formula	symmetry	case	method	result
PdTlKBr₄	Pmmm, No. 47	-	ML-r2SCAN+rVV10	predicted band gap 1.22 eV
W₂NiMg₉O₁₆	R3̄, No. 148	-	ML-r²SCAN	formation energy -2.68 eV per atom
V₂MgCBi	P4/mmm, No. 123	-	ML-r²SCAN	plasma frequency 2.48 eV
NiFe₂O₄ (nickel ferrite)	Imma, No. 74	absolute temperature 300 K	ML-r2SCAN+U	isotopically pure lattice thermal conductivity 28.2 W/(m K)
C₉H₁₁ClO₅P	P2₁, No. 4	-	ML-r2SCAN+rVV10	formation energy -0.53 eV per atom
CuAgSb₂Se₄	C2/c, No. 15	absolute temperature 300 K	ML-r²SCAN	isotopically pure lattice thermal conductivity 0.58 W/(m K)
ScSbTe₃	P2/m, No. 10	diffusion of interstitial Te, path: the easiest	ML-r2SCAN+rVV10 on a learned potential's paths	migration barrier 0.24 eV
SnAsRh₃O₄F₇	C2/c, No. 15	-	ML-r²SCAN	predicted band gap 0.00 eV
Sn₁₉Al₄K₄Kr	Pbcm, No. 57	-	ML-r2SCAN+rVV10	formation energy -0.15 eV per atom
Fe₂FrCl₇	I4̄3d, No. 220	-	ML-HSE	predicted band gap 3.47 eV
CoCr₃Ta₂	C2/m, No. 12	-	ML-r²SCAN	plasma frequency 2.74 eV
YBF6	R-3m	-	ML-r²SCAN	shear modulus 30.7 GPa